Estimated by a model fitted to DFT

Compound & Symmetry & System & Method & Remark & Result \\
\hline
α-quartz SiO2 & - & gallium–zinc defect pair (Ga_O–Zn_Si) & surrogate HSE06 hybrid DFT & - & binding energy Eb for (Ga_O–Zn_Si)^{3+} from Ga_O^{3+} + Zn_Si^{0} (positive means attraction) 6.64 eV \\
diamond cubic Si & Fd-3m & C on Si's site next to P on Si's site & surrogate HSE06 hybrid DFT & shallow levels aren't counted & (0/+) defect level above the top of the valence band 0.66 eV \\
monoclinic HfO2 & P21/c & B on Hf's site next to Mg on Hf's site & ML-estimated HSE06 hybrid DFT & - & binding energy Eb for (B_Hf–Mg_Hf)^{3-} from B_Hf^{-} + Mg_Hf^{2-} (positive means attraction) 0.04 eV \\
3C-SiC & - & phosphorus–sulfur defect pair (P_Si–S_C) & surrogate HSE06 hybrid DFT & shallow levels aren't counted & (+/2+) defect level above the top of the valence band 1.59 eV \\
β-Si3N4 & - & phosphorus–titanium defect pair (P_N–Ti_Si) & ML-estimated HSE06 hybrid DFT & - & binding energy Eb for (P_N–Ti_Si)^{2-} from P_N^{0} + Ti_Si^{2-} (positive means attraction) 0.55 eV \\
wurtzite AlN & P63mc & Mo on Al's site next to Y on Al's site & estimated HSE06 hybrid DFT & - & binding energy Eb for (Mo_Al–Y_Al)^{-} from Mo_Al^{-} + Y_Al^{0} (positive means attraction) 0.33 eV \\
CdTe & - & silicon–fluorine defect pair (Si_Cd–F_i) & surrogate HSE06 hybrid DFT & - & binding energy Eb for Fermi energy at mid-gap (positive means attraction) 0.81 eV \\
ZnO & - & Si_i migration, neutral & estimated HSE06 hybrid DFT & - & migration barrier 0.95 eV \\